Machine-learning estimates for known or invented materials

At the ML-r2SCAN level, the ZnCdMgAs$_2$(103) surface in P4$_2$/nmc shows an ionization energy of 4.45 eV.